Estimated by a model fitted to DFT

[ML-predicted r²SCAN+rVV10] AlB2(10-11)/Cs2HgO2(101) interface (remark: this method failed a lab check: work of separation): work of separation (WoS) = 0.35 J/m2
[ML-predicted r²SCAN+rVV10] WC(11-20)/BaNbO3(110) interface: work of separation (WoS) = 1.9 J/m2
[ML-predicted r²SCAN+rVV10] Im-3m W(100) on Pm-3m CsCl(100) (remark: this method failed a lab check: work of separation): work of separation (WoS) = 0.79 J/m2
[ML-predicted r²SCAN+rVV10] Pb(100)/Ni3Sn4(100) interface: work of separation (WoS) = 1.91 J/m2
[ML-predicted r²SCAN+rVV10] CuAu3(100)/Ru2B3(10-12) interface: work of separation (WoS) = 3.6 J/m2
[ML-predicted r²SCAN+rVV10] Ta2C(01-11)/Gd2BiO2(001) interface: work of separation (WoS) = 2.67 J/m2
[ML-predicted r²SCAN+rVV10] Al(111)/polar orthorhombic hafnia-type ZrO2(110) (remark: this method failed a lab check: a work of adhesion's change between two substrates): interfacial cleavage energy = 1.44 J/m2
[ML-predicted r²SCAN+rVV10] F-43m NiMnSb(111) on Pnma Cs2S(101) (remark: this method failed a lab check: work of separation): work of separation (WoS) = 0.69 J/m2
[ML-predicted r²SCAN+rVV10] Sn(101)/PrMg(110) interface: work of separation (WoS) = 1.92 J/m2
[ML-predicted r²SCAN+rVV10] Ag2GeS3(110)/Sc2Te3(001) interface: work of separation (WoS) = 0.56 J/m2
[ML-predicted r²SCAN+rVV10] Ta(110)/tungsten carbide-type TaN(10−10) (remark: this method has passed no lab check, and failed one on pairs that react): interfacial cleavage energy = 4.15 J/m2
[ML-predicted r²SCAN+rVV10] GdGaO3(110)/MgPdF6(01-12) interface: work of separation (WoS) = 2.28 J/m2
[ML-predicted r²SCAN+rVV10] HfTe3(001)/cubic CdS(100) interface (remark: this method failed a lab check: work of separation): work of separation (WoS) = 0.33 J/m2
[ML-predicted r²SCAN+rVV10] MnO2(100)/Ge(111) interface: work of separation (WoS) = 1.62 J/m2
[ML-predicted r²SCAN+rVV10] Ni(001)/Mo5Si3(101) (remark: this method has passed no lab check, and failed one on pairs that react): interfacial cleavage energy = 4.46 J/m2
[ML-predicted r²SCAN+rVV10] Na(111)/Pd2B(101) interface: work of separation (WoS) = 1.82 J/m2